ML-r²SCAN+U predicts that monoclinic Na2FeMnO4 [P2/m, #10] has a mean electron effective mass of 1.71 m_e.
ML-r²SCAN+U predicts that monoclinic BaFrCr2O8 [C2, #5] has a mean electron effective mass of 15.1 m_e.
ML-r2SCAN meta-GGA predicts that monoclinic SrBiO2Cl [P21/m, #11] has a mean electron effective mass of 0.94 m_e.
ML-r²SCAN+rVV10 predicts that rhombohedral TlPuBr6 [R3m, #160] has a mean electron effective mass of 10.4 m_e.
ML-r2SCAN meta-GGA gives monoclinic KAl4Ga2BiO12 [C2/c, #15] a mean electron effective mass of 0.65 m_e.
ML-r2SCAN meta-GGA gives orthorhombic Y4TiGe2O9F6 [Cmcm, #63] a mean electron effective mass of 5.5 m_e.
ML-r2SCAN meta-GGA gives monoclinic NbFeS2O2 [C2, #5] a mean electron effective mass of 3.1 m_e.
ML-r²SCAN+rVV10 gives KScB6Mo3S14 [R-3m] a mean electron effective mass of 2.26 m_e.
ML-r2SCAN meta-GGA predicts that triclinic Cs9Rb7Cd6In6Te6 [P-1, #2] has a mean electron effective mass of 0.81 m_e.
ML-r2SCAN meta-GGA predicts that monoclinic Sr2CeCu2S5 [C2/m, #12] has a mean electron effective mass of 27.4 m_e.
ML-r²SCAN+U gives cubic LiCuZnMn3O8 [P213, #198] a mean electron effective mass of 2.20 m_e.
ML-r2SCAN meta-GGA gives monoclinic Sr4Ta3Ti2N3O11 [P21/c, #14] a mean electron effective mass of 0.54 m_e.
ML-r²SCAN+rVV10 gives rhombohedral NaSbSe2 [R-3m, #166] a mean electron effective mass of 0.210 m_e.
ML-r2SCAN meta-GGA predicts that Gd24Ga8O47 [Pm] has a mean electron effective mass of 1.20 m_e.
ML-r2SCAN meta-GGA gives trigonal YRhNpO6 [P-31c, #163] a mean electron effective mass of 12.2 m_e.
ML-r2SCAN meta-GGA predicts that Ca23ThHfW7O48 [P-1] has a mean electron effective mass of 2.32 m_e.